Estimates, from a fitted model

# ML-estimated longitudinal sound velocity [km/s]
Ni₈Al: 6.0
BeSiAs2: 6.3
Ta2GaN: 5.1
Ca₂SbInO₆: 6.8
Rh₂MnSi₀.₂₄Sb₀.₇₆: 5.1
LuNi₀.₈Co₀.₂Sb: 4.44
V2CuC: 6.5
SnSrLi₂: 4.01